ML-r2SCAN+rVV10 with HSE06 band edges gives P31c Ge3N4(10-10) on C2/m Sc2Si2O7(110) a valence band offset ΔEv (positive if lower in Sc₂Si₂O₇) of 2.3 eV.